Calculated results with some random noise added

approximate r2SCAN predicts that interstitial S atoms [+2] in ZrSiO4 (zircon-type) has a hopping barrier for long-range diffusion (along [0 0 1]) of 1.05 eV.